Approximate values: calculated results with some random noise added.

The binding energy for C_N^{3+} + V_Ga^{1+} -> (C_N–V_Ga)^{4+} (energy released on pairing) that approximate HSE06 hybrid DFT assigns to C on N's site next to a vacancy of Ga in wurtzite GaN (P63mc) (remark: C_N–v_Ga(+4) can rearrange into a lower defect; C_N–v_Ga can rearrange into a lower defect; the host may rearrange around C_N(+3)) is 5.71 eV.
In this work, the ΦBn shift for the antimony dopant replacing silicon at site 2 of atomic plane 3 (coordinated by 4 Si) at the interface between silicon and amorphous Ti0.62Si0.38, sample 2 at the approximate r2SCAN (VASP, relaxed, force limit: 0.01) level is about -0.37 eV.
The approximate HSE06 hybrid DFT prediction for the binding energy for neutral defects (energy released on pairing) of a vacancy on the O sublattice neighboring an Al atom occupying a Hf lattice site in monoclinic hafnium oxide is 3.67 eV.
Going by approximate r2SCAN meta-GGA, the grain-boundary segregation free energy ΔG_seg for Ti in Rh at 400 K should be -0.52 eV.
At the approximate HSE06+SOC level, the conduction-band offset (Cd0.0625Mg0.9375Se0.375Te0.625 minus CdS0.375Te0.625) for the junction between CdTe0.625S0.375 and Cd0.0625Mg0.9375Se0.375Te0.625 on a (001) CdS0.375Te0.625 substrate is about 1.3 eV.
In approximate HSE06 hybrid DFT, the interface segregation energy with respect to a bulk-like site in Al0.5Ga0.5As associated with H_i at the Al0.5Ga0.5As/GaAs(001) heterointerface (sheet concentration of 1.56×10¹⁴ atoms/cm²) is about 0.04 eV.
Approximate HSE06 hybrid DFT puts the Ec − ε(0/1-) for W vacancy in 2H-WSe2 (P63/mmc) at about 0.9 eV.
What does approximate r2SCAN meta-GGA give for the energy of the highest saddle point for an impurity jump of Al-vacancy-assisted migration of Al-site Mo in Al (aluminum)? about 2.2 eV.
The value we adopt for the approximate r2SCAN+rVV10 with HSE06 band edges conduction-band offset (As2Se3 minus InP) of the As2Se3 (010)/InP (110) interface is about 0.80 eV.
With exchange and correlation described by approximate r2SCAN+rVV10 with HSE06 band edges, the valence-band offset (YN minus MgO) for Fm-3m YN(100) on Fm-3m MgO(100) is 3.4 eV.
For substitutional P on Si site 13 (6 Ti and 2 Si neighbors) in the film of the amorphous Ti0.50Si0.50/Si contact (sample 6), the energy change on segregation from the bulk expected from approximate HSE06+SOC is -0.53 eV.
In the case of Be in place of Ge or Si at the interface of Ge on Si(111) (1.95×10¹⁴ per cm²), the substitutional impurity energy in the second atomic plane of germanium, referenced to the principal interface site from approximate HSE06 hybrid DFT is -0.01 eV.
When the Σ19(116) GB of W decorated with B in interstice 1 is treated with approximate r2SCAN meta-GGA, the GB segregation energy E_seg per defect is about -3.8 eV.
Within the approximate r2SCAN with HSE06 band edges approximation, the p-type barrier height for CoTl on amorphous HfO2 (remark: a learned potential made the glass; doubtful) takes the value 3.52 eV.
We report the approximate r2SCAN meta-GGA strongest segregation energy for F in Pd at 700 K as -1.07 eV.
We report the approximate r2SCAN meta-GGA strongest segregation energy for tin in platinum at 700 K as -0.5 eV.
